Surrogate-model predictions

Calculations on bismuth interstitial migration in β-Si₃N₄ (-1 charge state) with ML-HSE06 yield a migration barrier of 0.3 eV. Calculations on C migration by the vacancy mechanism in In2O3 (space group Ia-3) (bixbyite, on O's site, paired with a vacancy of O, charge 0) with ML-predicted r2SCAN yield a migration barrier of 1.93 eV. With surrogate r2SCAN, we obtain for titanium interstitial migration in monoclinic HfO₂ (+3 charge state) a migration barrier of 2.64 eV. Calculations on Br migration by the vacancy mechanism in CoSi2 (space group Fm-3m) (fluorite-type, on Co's site, paired with a vacancy of Co) with ML-r2SCAN yield a migration barrier of 2.72 eV. Calculations on arsenic interstitial migration in zircon-type HfSiO₄ (neutral) with ML-estimated r2SCAN yield a migration barrier of 0.55 eV. Calculations on vacancy-assisted diffusion of substitutional arsenic on selenium sites in zinc-blende ZnSe (+1 charge state) with ML-predicted HSE06 yield a migration barrier of 1.64 eV. Calculations on boron interstitial migration in wurtzite ZnO (-1 charge state) with surrogate r2SCAN yield a migration barrier of 1.38 eV. Calculations on P migration by the interstitial mechanism in Cu2O (space group Pn-3m) (cuprite, charge +5) with surrogate r2SCAN yield a migration barrier of 1.67 eV. With ML-predicted r2SCAN, we obtain for vacancy-assisted diffusion of substitutional germanium on beryllium sites in wurtzite BeO (neutral) a migration barrier of 2.32 eV. With ML-predicted HSE06, we obtain for cobalt interstitial migration in zinc-blende CdTe (+1 charge state) a migration barrier of 0.51 eV. With ML-estimated r2SCAN, we obtain for cobalt interstitial migration in α-quartz GeO₂ (neutral) a migration barrier of 0.42 eV. Calculations on vacancy-assisted diffusion of substitutional strontium on boron sites in zinc-blende BN (-4 charge state) with estimated r2SCAN yield a migration barrier of 3.74 eV. With estimated r2SCAN, we obtain for iron interstitial migration in ordered zinc-blende SiGe (+3 charge state) a migration barrier of 0.88 eV. Calculations on tungsten interstitial migration in rhombohedral AlLaO₃ (+4 charge state) with surrogate HSE06 yield a migration barrier of 3.23 eV. With ML-estimated r2SCAN, we obtain for selenium interstitial migration in hexagonal La₂O₃ (+2 charge state) a migration barrier of 1.29 eV. With ML-r2SCAN, we obtain for strontium interstitial migration in tetragonal ZrO₂ (+2 charge state) a migration barrier of 2 eV. Calculations on Ga migration by the interstitial mechanism in MgO (space group Fm-3m) (rock-salt, charge -1) with estimated r2SCAN yield a migration barrier of 0.82 eV. With surrogate HSE06, we obtain for arsenic interstitial migration in corundum Al₂O₃ (+1 charge state) a migration barrier of 2.18 eV. Calculations on sulfur interstitial migration in tetragonal SnO (neutral) with ML-predicted HSE06 yield a migration barrier of 0.89 eV. With surrogate r2SCAN, we obtain for vacancy-assisted diffusion of substitutional phosphorus on tungsten sites in bcc W a migration barrier of 1.87 eV. Calculations on germanium interstitial migration in zircon-type ZrSiO₄ (neutral) with ML-estimated r2SCAN yield a migration barrier of 0.4 eV. With ML-estimated r2SCAN, we obtain for magnesium interstitial migration in wurtzite AlN (neutral) a migration barrier of 1.45 eV. With estimated r2SCAN, we obtain for vacancy-assisted diffusion of substitutional tin on zinc sites in zinc-blende ZnTe (neutral) a migration barrier of 1.5 eV. With surrogate r2SCAN, we obtain for vacancy-assisted diffusion of substitutional hafnium on zinc sites in zinc-blende ZnS (-2 charge state) a migration barrier of 1.7 eV.